Rough figures, taken from calculations and perturbed at random

4H-carborundum, pair made of Si-site B and a vacant C site; approximate HSE06; E<sub>CBM</sub> - E(0/1-) 0.29 eV
monoclinic HfO2 (space group P21/c), Ba on Hf's site next to Y on Hf's site; approximate HSE06 (remark: the host may rearrange around Ba_Hf–Y_Hf(+2); the host may rearrange around Ba_Hf(+1); a lower state of Ba_Hf(+1) may be missing; the host may rearrange around Y_Hf(+1)); complex binding energy for Ba<sub>Hf</sub> (q = +1) + Y<sub>Hf</sub> (q = +1) → (Ba<sub>Hf</sub>-Y<sub>Hf</sub>) (q = +2) (> 0 is attractive) 0.62 eV
diamond cubic elemental silicon, pair made of a substitutional Pt atom and interstitial H; approximate HSE06; E(0/1-) - E<sub>VBM</sub> 0.97 eV
monoclinic zirconium oxide (space group P2<sub>1</sub>/c), pair made of Zr-site Ga and interstitial F; approximate HSE06 (remark: Ga_Zr–F_i(+1) can rearrange into a lower defect; a lower state of Ga_Zr–F_i(+1) may be missing); E(1+/0) - E<sub>VBM</sub> 0.99 eV
corundum (aluminium oxide), pair made of O-site C and interstitial Cu; approximate HSE06 (remark: a level of C_O–Cu_i may be missing); E<sub>CBM</sub> - E(0/1-) 3.54 eV
β-gallia (space group C2/m), W hopping between interstitial positions, q = +6; approximate r²SCAN (remark: r2SCAN's barrier changed by +0.30 eV from the smaller supercell to the larger, so it may not be converged in the cell's size; The r2SCAN search in 90 sites also met a path whose top is at only about 1.7 eV); [0 1 0] migration barrier 1.75 eV
cubic gallium(III) arsenide, pair made of Ga-site B and Ga-site B; approximate HSE06; complex binding energy for B<sub>Ga</sub> (q = 0) + B<sub>Ga</sub> (q = 0) → (B<sub>Ga</sub>-B<sub>Ga</sub>) (q = 0) (> 0 is attractive) -0.19 eV
h-boron nitride, N-site C; approximate HSE06; E(1+/0) - E<sub>VBM</sub> 0.35 eV